* Sc2Au4ZnAl intermetallic (space group P4/mmm): ML-r2SCAN meta-GGA plasma frequency 5.9 eV